| compound | symmetry | system | functional | remark | result |
|---|---|---|---|---|---|
| CuSi2Ag2Pt21 | P42/mcm | neutral Cu-site vacancy (V_Cu), Cu-rich regime | ML-r2SCAN meta-GGA | - | defect formation enthalpy ΔHf 0.87 eV |
| WNi4 on 4H-SiC(000-1) | - | - | ML-r²SCAN with HSE06 band edges | this method failed a lab check | n-type Schottky barrier 1.33 eV |
| hexagonal close-packed Os(10-10) on a tetragonal Sr4As2O(110) substrate | - | - | ML-r²SCAN+rVV10 with HSE06 band edges | this method failed a lab check | n-type Schottky barrier 0.50 eV |
| AgMg2AlTe4 | I-42m | - | ML-GW (G₀W₀@HSE06) | - | predicted band gap 3.32 eV |
| Sr3BiIrO6 | R-3c | - | ML-HSE06 hybrid DFT | - | high-frequency dielectric constant ε∞ 4.85 |
| InGeNbO6 | P42nm | temperature: 300 | ML-r2SCAN meta-GGA | - | κL (avg., isotopically pure, 300 K, r2SCAN-BTE) 10.8 W/m-K |
| Ta4Ti3Mn | P4/mmm | - | ML-r2SCAN meta-GGA | - | elastic shear modulus 58 GPa |
| sulvanite-type Cu3TaTe4(110) with a hexagonal WS2(0001) overlayer | - | - | ML-r²SCAN+rVV10 with HSE06 band edges | - | valence band offset (WS2 relative to Cu3TaTe4) -0.76 eV |
| Ge3As2Te2Se4 | R-3m | - | ML-r²SCAN+rVV10 | - | electron effective mass m* 0.172 m_e |
| Ir(001) on W2C(111) (ζ-Fe2N structure) | - | - | ML-r²SCAN+rVV10 | this method failed a lab check | work of separation W_sep 4.91 J m⁻² |
| β-Al0.75Ga1.25O3/β-Al1.5Ga0.5O3 on β-Al0.5In0.25Ga1.25O3(010) | - | - | an ML model of a dielectric-dependent hybrid + spin-orbit coupling | this method failed a lab check | conduction band offset (β-Al1.5Ga0.5O3 relative to β-Al0.75Ga1.25O3) 0.68 eV |
| ordered TiMnSi0.25Sn0.75Se3 | P-62m | - | ML-r2SCAN meta-GGA | - | predicted band gap 0.00 eV |
| Sr9Hf2Se9S4 | Cm | - | ML-r²SCAN+rVV10 | - | electron effective mass m* 0.64 m_e |
| Zr85Cu15 amorphous alloy | - | - | ML-r2SCAN meta-GGA | a learned potential made the glass | formation energy 0.08 eV per atom |
| MgTiO3 | C2/c | Cl on O's site | ML-r²SCAN with HSE06 band edges | further charges may be stable | E(+/0) - E_VBM 3.94 eV |
| ZnTe0.1875Se0.8125/In0.125Al0.5625Ga0.3125As0.375Sb0.625 heterojunction on In0.625Al0.375As(001) | - | - | ML-HSE06 + spin-orbit coupling | this method failed a lab check | conduction band offset (In0.125Al0.5625Ga0.3125As0.375Sb0.625 relative to ZnSe0.8125Te0.1875) 0.46 eV |
| P4H10CdN6OS2 | P2/c | - | ML-r²SCAN+rVV10 | - | electron effective mass m* 1.21 m_e |
| tetragonal Sn(100)/orthorhombic MoO3(100) | - | - | ML-r²SCAN+rVV10 | this method failed a lab check | work of separation W_sep 0.61 J m⁻² |
| amorphous silicon magnesium oxynitride (Mg/(Si+Mg) = 0.22, N/(N+O) = 0.08) | - | - | an ML model of a learned potential | - | ρ_mass 2.42 g/cm^3 |
| monolayer Bi2Te3 on Rh(100) | - | - | ML-r²SCAN+rVV10 with HSE06 band edges | this method failed a lab check | n-type Schottky barrier -0.51 eV |
| BaTi0.25Hf0.75O3/BaSnO3 heterojunction on PbZr0.25Sn0.75O3(001) | - | - | an ML model of a dielectric-dependent hybrid + spin-orbit coupling | this method failed a lab check | valence band offset (BaHf0.75Ti0.25O3 relative to BaSnO3) 0.30 eV |
| TlBa2TaO6 | R-3 | - | ML-HSE06 hybrid DFT | - | predicted band gap 3.94 eV |
| Mn8AuS7O40 | Ibam | neutral O vacancy, O-rich | ML-r2SCAN meta-GGA | - | defect formation enthalpy ΔHf 0.76 eV |
| (110)-oriented FeRh3 surface | P4/mmm | - | ML-r2SCAN meta-GGA | - | surface energy per unit area 2.45 J m⁻² |